Approximate values from a learned model for materials that may not exist.

According to an ML model of a learned potential, amorphous Sc0.59Ta0.21Si0.2Ox has a density of 4.56 g/cm³.
According to an ML model of a learned potential, amorphous Al0.47Sc0.27Ti0.26Ox has a density of 3.61 g/cm³.
At the ML model of a learned potential level, amorphous Te0.7Si0.12Ge0.1Ga0.08 shows a density of 4.94 g/cm³.
At the ML model of a learned potential level, amorphous silicon aluminum strontium oxynitride (Si0.43Al0.4Sr0.17O0.867N0.509) shows a density of 3.17 g/cm³.
According to an ML model of a learned potential, amorphous Se0.74Sb0.26 has a density of 4.98 g/cm³.
At the ML model of a learned potential level, amorphous silicon yttrium oxynitride (Si0.87Y0.13O0.968N0.645) shows a density of 3.01 g/cm³.
According to an ML model of a learned potential, amorphous Se0.74As0.17Te0.09 has a density of 4.35 g/cm³.
At the ML model of a learned potential level, amorphous silicon lanthanum oxynitride (Si0.74La0.26O1.314N0.371) shows a density of 3.67 g/cm³.
According to an ML model of a learned potential, amorphous Mg0.52Si0.45Ti0.03Ox has a density of 2.67 g/cm³.
According to an ML model of a learned potential, amorphous S0.38As0.27Ge0.22Si0.13 has a density of 3.23 g/cm³.
At the ML model of a learned potential level, amorphous La0.38Ta0.34Mg0.25Si0.03Ox shows a density of 6.09 g/cm³.
According to an ML model of a learned potential, amorphous silicon scandium oxynitride (Si0.88Sc0.12O1.052N0.592) has a density of 2.71 g/cm³.
According to an ML model of a learned potential, amorphous silicon tantalum oxynitride (Si0.54Ta0.46O1.209N0.68) has a density of 5.11 g/cm³.
At the ML model of a learned potential level, amorphous Se0.7Sb0.19As0.11 shows a density of 4.78 g/cm³.
According to an ML model of a learned potential, amorphous Sr46Si39Mg15 oxide has a density of 3.61 g/cm³.
At the ML model of a learned potential level, amorphous Si0.49Mg0.46Sc0.05Ox shows a density of 2.66 g/cm³.
According to an ML model of a learned potential, amorphous magnesium silicon oxynitride (Mg0.55Si0.45O0.725N0.483) has a density of 2.83 g/cm³.
According to an ML model of a learned potential, amorphous Se0.51Ga0.23Ge0.15S0.11 has a density of 4.28 g/cm³.
At the ML model of a learned potential level, amorphous Ge17Sb17Si11Se19Te36 shows a density of 4.91 g/cm³.
According to an ML model of a learned potential, amorphous Sb62Li38 oxide has a density of 4.15 g/cm³.
According to an ML model of a learned potential, amorphous scandium germanium oxynitride (Sc0.52Ge0.48O1.468N0.181) has a density of 3.91 g/cm³.
According to an ML model of a learned potential, amorphous Si0.88Y0.07Ta0.05Ox has a density of 2.61 g/cm³.
According to an ML model of a learned potential, amorphous Mg0.69Y0.14La0.1Al0.07Ox has a density of 3.85 g/cm³.
According to an ML model of a learned potential, amorphous silicon aluminum oxynitride (Si0.91Al0.09O1.757N0.132) has a density of 2.30 g/cm³.